ML estimates for possibly hypothetical materials:

Within ML-r2SCAN+rVV10, the (132) face of Cd₃TeS₂ (Fdd2) (from the bulk band edges) is found to have an electron affinity (EA) of 4.68 eV.
Within ML-r2SCAN+rVV10, the (100) surface of Mg2Si2As3P (C2) (from the bulk band edges) is found to have an electron affinity (EA) of 4.13 eV.
The (010) surface of Ca2YNbO6 (P21/c) (from the bulk band edges) was studied in ML-HSE, where its electron affinity (EA) equals 2.33 eV.
The (101) face of Ag₂GaAlSe₄ (silver gallium aluminum selenide) (I4̄) (from the bulk band edges) was studied in ML-HSE, where its electron affinity (EA) equals 4.27 eV.